Output of a DFT surrogate for possibly hypothetical materials:

According to ML-r2SCAN, Mg4Ir2BaSn (space group R-3m) has a total magnetic moment per atom of 0.000 μB per atom. At the ML-r2SCAN level, YBPuO₆ (space group P3̄1c) shows a total magnetic moment per atom of 0.203 μB per atom.